crystal  symmetry  case  functional  remark  result
platinum silicide (011) (MnP structure)/lithium (110) interface  -  -  ML-r2SCAN+rVV10  this method failed a lab check  work of separation 2.41 J/m²
LiGdMgWN$_4$  P2$_1$/m  -  ML-DFT (r2SCAN)  -  static ε$_r$ 13.2
Au$_{13}$Tl$_2$  C2/c  -  ML-DFT (r2SCAN)  -  free-carrier plasma frequency 5.38 eV
LaYZrP2O6  P-1  -  ML-hybrid DFT (HSE06)  -  predicted E$_{gap}$ 1.32 eV
a-InGeSe (atomic ratio In:Ge:Se = 21:56:23)  -  -  ML-DFT (r2SCAN)  a learned potential made the glass  static k value 26.3
orthorhombic Bi$_2$GeO$_5$ (100) grown on tetragonal Ga$_2$AsP (100) [zincblende (110)]  -  -  ML-r2SCAN+rVV10  this method failed a lab check  work of separation 1.37 J/m²
Sb$_{18}$H$_{34}$Ge$_4$S$_2$  P-1  -  ML-r2SCAN+rVV10  -  CBM effective mass 0.59 mₑ
CsAcIrTiO$_6$(112) surface  P4$_2$/mmc  -  ML-DFT (r2SCAN)  -  surface energy γ 1.02 J/m²
amorphous In72Co28 oxide  -  -  ML-r2SCAN+rVV10  a learned potential made the glass  elastic modulus (E) 106 GPa
Ga  Fd-3m  dilute limit of Zr doping  ML-DFT (r2SCAN)  -  ΔH$_{sol}$ (elemental solute reference) -0.62 eV
NiZrBP metallic glass (atomic ratio Ni:Zr:B:P = 47:33:6:14)  -  -  ML-DFT (r2SCAN)  a learned potential made the glass; the modulus is about 15% above a fully relaxed glass's  elastic modulus (E) 128 GPa
Na$_2$MnSe$_3$  C2/m  N on the Se site  ML-hybrid DFT (HSE06)  further charges may be stable  (−1/0) CTL above the VBM 0.47 eV
Cr3Al2Ge4  Pnma  (210) surface  ML-DFT (r2SCAN)  -  surface energy γ 1.16 J/m²
NbVO$_4$  I4$_1$/a  -  ML-r2SCAN+U  -  effective hole mass 4.2 mₑ
LiCd$_2$InTe$_4$  I-42m  -  ML-r2SCAN+rVV10  -  CBM effective mass 0.150 mₑ
Fr2Al2As2O7  Imm2  (112) surface, from the bulk band edges  ML-DFT (r2SCAN)  -  valence band maximum below the vacuum level 5.67 eV